# Properties predicted by machine learning for real and hypothetical materials (not calculations)

TaRa3N3Cl2 (space group P63cm, #185)
functional: ML-DFT-r2SCAN
me* (∥ ab): 0.69 m₀

Ge2H6Se (space group P43212, #96)
functional: ML-r2SCAN+rVV10
me* (∥ ab): 0.75 m₀

manganese vanadium nickel oxide Mn11V6NiO26 (space group R32, #155)
functional: ML-r2SCAN+U
me* (∥ ab): 9.6 m₀

calcium gallium selenide CaGa2Se4 (space group R-3m, #166)
functional: ML-r2SCAN+rVV10
me* (∥ ab): 0.130 m₀